{"formula": "ZrMn5Ru4", "sg": "P4/mmm", "xc": "ML-r2SCAN", "interband ε2 at 2 eV": 26}
{"formula": "La3 Rb4 Te8 Y1", "sg": "R-3m", "case": "for T = 300 K", "xc": "ML-r2SCAN+rVV10", "heat-capacity-weighted mean anharmonic linewidth relative to frequency (%)": 1.4}